compound & symmetry & functional & VB spin-splitting coefficient α [eV Å] \\
\hline
C₁₂H₁₂BiI₃N₂ & P1̄ & ML-r²SCAN + SOC & 0.0000 \\
YSeF (yttrium fluoroselenide) & Pnma & ML-r²SCAN + SOC & 0.0000 \\
Ra₂SiS₄ & Pnma & ML-r²SCAN + SOC & 0.0000 \\
SnSc₃K₃O₈ & R3̄m & ML-r²SCAN + SOC & 0.0000 \\
CuTlBrF₂ & P2₁/m & ML-r²SCAN + SOC & 0.0000 \\
Ba3Zr2Se2S5 & P42/mnm & ML-r²SCAN + SOC & 0.0000 \\
Y₃Ag₃TeS₈ & R3̄m & ML-r²SCAN + SOC & 0.0000 \\
ZrAlLaO₅ & P1̄ & ML-r²SCAN + SOC & 0.0000 \\
Fr2PdI2Cl2 & Pmm2 & ML-r²SCAN + SOC & 0.0755 \\
C7H5Cl2O2Re & C2/m & ML-r²SCAN + SOC & 0.0000 \\
SnZrP₂S₈ & Fddd & ML-r²SCAN + SOC & 0.0000 \\
GaKSe₂ & C2/c & ML-r²SCAN + SOC & 0.0000 \\
C₁₄H₁₄Se & P1̄ & ML-r²SCAN + SOC & 0.0000 \\
HfY₃Cs₃S₈ & R3̄m & ML-r²SCAN + SOC & 0.0000 \\
Ba3InSb3 & Pnma & ML-r²SCAN + SOC & 0.0000 \\
NbTaAsPO₁₀ & P321 & ML-r²SCAN + SOC & 0.0691 \\
Na2CoP & Cmcm & ML-r²SCAN + SOC & 0.0000 \\
C20H24CuN2O4 & P-1 & ML-r²SCAN + SOC & 0.0000 \\
NpCuO₄ & Cmmm & ML-r²SCAN + SOC & 0.0000 \\
Ba₈C₆O₁₁F₁₈ & P2₁2₁2 & ML-r²SCAN + SOC & 0.0673 \\
VCsCl₁₄ & P1 & ML-r²SCAN + SOC & 0.0840 \\
Rb(GaH3)2Cl & C2/c & ML-r²SCAN + SOC & 0.0000 \\
Hf₂Y₄Rb₄Se₉S₃ & R3̄m & ML-r²SCAN + SOC & 0.0000 \\
SrBaTe₂ & R3̄m & ML-r²SCAN + SOC & 0.0000 \\